Surrogate-model predictions for materials that may not exist:

Crystal  Functional  Remark  Gravimetric density [g/cm³]
non-crystalline In–Ge–Te (23 at.% In, 47 at.% Ge and 30 at.% Te)  ML-r²SCAN+rVV10  a learned potential made the glass  5.8
non-crystalline Al0.61Nb0.34Ta0.05Ox  ML-r²SCAN+rVV10  a learned potential made the glass  4.2
amorphous Zn47Ga34Sb16In3 oxide  ML-r²SCAN+rVV10  a learned potential made the glass  5.7
a-W–Ni–Al (69 at.% W, 16 at.% Ni and 15 at.% Al)  ML-r²SCAN  a learned potential made the glass  15.5
amorphous Mo67Si24Ti9 oxide  ML-r²SCAN+rVV10  a learned potential made the glass  4.0
non-crystalline Ag–Sb–Te (4 at.% Ag, 43 at.% Sb and 53 at.% Te)  ML-r²SCAN+rVV10  a learned potential made the glass  6.0
non-crystalline In–Te–S (46 at.% In, 32 at.% Te and 22 at.% S)  ML-r²SCAN+rVV10  a learned potential made the glass  5.5
amorphous Si67P13La12Co8 oxide  ML-r²SCAN+rVV10  a learned potential made the glass  2.9
amorphous Zn53B22Sn18Al7 oxide  ML-r²SCAN+rVV10  a learned potential made the glass  5.0
non-crystalline In-doped Ga2O3 (15 cation % In)  ML-r²SCAN+rVV10  a learned potential made the glass  5.5
amorphous Al63In37 oxide  ML-r²SCAN+rVV10  a learned potential made the glass  4.7
non-crystalline Sn–Si–Se (32 at.% Sn, 9 at.% Si and 59 at.% Se)  ML-r²SCAN+rVV10  a learned potential made the glass  4.9
non-crystalline Ga–Ge–Te–S (11 at.% Ga, 4 at.% Ge, 56 at.% Te and 29 at.% S)  ML-r²SCAN+rVV10  a learned potential made the glass  4.8
amorphous Ge51Sb25S24  ML-r²SCAN+rVV10  a learned potential made the glass  4.9
non-crystalline AlTaOx (Al:Ta = 79:21)  ML-r²SCAN+rVV10  a learned potential made the glass  4.7
amorphous B66Ti34 oxide  ML-r²SCAN+rVV10  a learned potential made the glass  2.6